Surrogate-model predictions for materials that may not exist (not first-principles results).

With ML-r2SCAN meta-GGA, we obtain for Ta-doped Ni at 750 K a grain boundary segregation free energy of -0.5 eV. Calculations on Br-doped Cu at 700 K with ML-r2SCAN meta-GGA yield a grain boundary segregation free energy of -1.1 eV. With ML-r2SCAN meta-GGA, we obtain for Na-doped Al at 600 K a grain boundary segregation free energy of -0.8 eV. Calculations on Sr-doped Ni at 550 K with ML-r2SCAN meta-GGA yield a grain boundary segregation free energy of -2.2 eV. With ML-r2SCAN meta-GGA, we obtain for Sb in an hcp Co matrix (T = 850 K) a grain boundary segregation free energy of -0.6 eV. With ML-r2SCAN meta-GGA, we obtain for Nb in an hcp Co matrix (T = 750 K) a grain boundary segregation free energy of -0.5 eV. With ML-r2SCAN meta-GGA, we obtain for Li-doped Pt at 900 K a grain boundary segregation free energy of 0.0 eV. With ML-r2SCAN meta-GGA, we obtain for Be-doped Pd at 400 K a grain boundary segregation free energy of -0.5 eV.